Estimates for ideal, clean interfaces

I4/mmm MoSi2(001) on Pnnm InS(010) by ML-predicted r2SCAN+rVV10 (remark: this method failed a lab check: work of separation) => ideal work of separation 1.53 J/m^2
orthorhombic ZnSiN$_2$(010) with a cubic ZrB$_{12}$(100) overlayer by ML-predicted r2SCAN+rVV10 (remark: this method failed a lab check: work of separation) => ideal work of separation 3.68 J/m^2
Ca(001) on NiGe(210) (MnP structure) by ML-predicted r2SCAN+rVV10 (remark: this method has passed no lab check, and failed one on pairs that react) => ideal work of separation 2.25 J/m^2
P213 RhSi(111) on Pm-3n Nb3Te(111) by ML-predicted r2SCAN+rVV10 => ideal work of separation 4.29 J/m^2